Machine-learning estimates, not calculations

HfO2 [Pca21], Ca on Hf's site next to P on Hf's site by ML-HSE06 hybrid DFT (remark: shallow levels aren't counted) → (−3/−5) defect level above the top of the valence band 5.41 eV
α-GaN, fluorine–gallium complex (Fᵢ–Gaᵢ) by estimated HSE06 hybrid DFT (remark: shallow levels aren't counted) → (+2/0) defect level above the top of the valence band 2.57 eV
monoclinic Ga₂O₃, yttrium–vacancy complex (Y_{Ga}–V_{O}) by ML-predicted HSE06 hybrid DFT (remark: shallow levels aren't counted) → (+2/0) defect level above the top of the valence band 2.87 eV